Rough figures, taken from calculations and perturbed at random

[approximate HSE06] monoclinic HfO2 in P21/c, Ta on the Hf sublattice paired with Sr substituting for Hf at nearest-neighbour distance: transition level above valence band (-1/-2) = 5.29 eV